Formula	Symmetry	Functional	Remark	Predicted band gap [eV]
Sr4GdDy3Ag4Te12	Cmcm	ML-HSE06	4f levels left out	1.45
Sr15U3Ta3Fe8O44	R3m	ML-HSE06	-	2.38